According to ML-r2SCAN, amorphous FeHfAg alloy (atomic ratio Fe:Hf:Ag = 58:24:18) (remark: a learned potential made the glass; the modulus is about 15% above a fully relaxed glass's) has an E-modulus of 101 GPa.